Estimates, from a fitted model

Columns: ML-estimated energy of formation [eV/atom]; ML-estimated volume per atom [Å³/atom]
Co₃Pu (Pm-3m) | -0.16 13.97